Machine-learning estimates, not calculations

Calculations on a single Cu interstitial and a vacancy left by a missing O atom side by side in θ-Al2O3 (C2/m) with estimated HSE06 (remark: shallow levels aren't counted) yield a position of the 0/-1 level above the VBM of 6.12 eV.
With ML-HSE06, we obtain for Re substituting for Hf next to substitutional Ta on the Hf sublattice in hafnon (HfSiO4) (remark: shallow levels aren't counted) a (+1/0) level measured from the valence band maximum of 4.56 eV.
Calculations on the nearest-neighbour pair of Fe on the Hf sublattice and Be on the Zr sublattice in HfZrO4 (Pc) (an ordered alloy) with ML-predicted HSE06 (remark: shallow levels aren't counted) yield a transition level above valence band (0/-1) of 1.22 eV.
Calculations on a H interstitial beside B on the Hf site in HfO2 (Pca21) with estimated HSE06 (remark: shallow levels aren't counted) yield a +1/0 thermodynamic level (from VBM) of 0.81 eV.
With ML-estimated HSE06, we obtain for interstitial K beside a Ge atom occupying a B site in h-BN (P63/mmc) (remark: shallow levels aren't counted) a E(0/-2) − E_VBM of 5.44 eV.
Calculations on Au at a C site next to substitutional In on the Si sublattice in 4H-SiC with ML-estimated HSE06 (remark: shallow levels aren't counted) yield a transition level above valence band (+1/0) of 0.65 eV.
With ML-predicted HSE06, we obtain for carbon on the tellurium site next to a fluorine interstitial in zinc-blende CdTe (remark: shallow levels aren't counted) a transition level for +1/-1 relative to the VBM of 0.29 eV.
Calculations on a complex of a vacant zinc site and a manganese atom at an interstitial site in sphalerite (ZnS) with ML-estimated HSE06 (remark: shallow levels aren't counted) yield a thermodynamic +1/0 level above the valence band of 1.01 eV.
Calculations on a complex of W substituting for Ca and interstitial Cu in CaF2 (Fm-3m) with ML-predicted HSE06 (remark: shallow levels aren't counted) yield a ε(+3/+2) referenced to the valence band edge of 4.76 eV.
With estimated HSE06, we obtain for a single Ga atom replacing As directly beside the Si-on-B substitution in zinc-blende BAs (remark: shallow levels aren't counted) a thermodynamic 0/-1 level above the valence band of 0.63 eV.
Calculations on the 1NN complex of the Zn_i defect with the Mo_Zn substitutional defect in wurtzite ZnO with estimated HSE06 (remark: shallow levels aren't counted) yield a +4/+3 level, VBM-referenced of 0.87 eV.
Calculations on a nearest-neighbor pair of a Cl_i interstitial and silver in place of one tin atom in rutile SnO2 with ML-predicted HSE06 (remark: shallow levels aren't counted) yield a E(-1/-2) − E_VBM of 1.87 eV.
With ML-HSE06, we obtain for a carbon interstitial paired with a potassium interstitial in zinc-blende SiGe (an ordered alloy) (remark: shallow levels aren't counted) a transition level above valence band (0/-1) of 0.64 eV.
With ML-estimated HSE06, we obtain for a complex of a B_In substitution and substitutional Ta on the In sublattice in zinc-blende InP (remark: shallow levels aren't counted) a thermodynamic charge transition level (+2/+1) from the valence band of 0.97 eV.
With ML-estimated HSE06, we obtain for the first-neighbour pair formed by Mn occupying one Ga site and the O_i defect in crystalline InGaZnO4, with Ga and Zn ordered in rows (remark: shallow levels aren't counted) a ε(0/-2) − E_V of 2.78 eV.
With ML-estimated HSE06, we obtain for As on the N sublattice next to substitutional W on the Al site in wurtzite AlN (remark: shallow levels aren't counted) a 0/-1 thermodynamic level (from VBM) of 4.74 eV.